| crystal | space group | theory | result |
|---|---|---|---|
| Ir2Y(111) surface | Fd-3m | ML-r2SCAN | electron work function 2.99 eV |
| Ti2Y2SiO9 | C2/m | ML-HSE06 | predicted band gap 4.39 eV |